# ML estimates for possibly hypothetical materials (not simulated directly)

crystal & space group & functional & electrical resistivity at 300 K [uOhm cm] \\
\hline
CeRu3C2 & P6/mmm & ML-DFT (r2SCAN) & 47 \\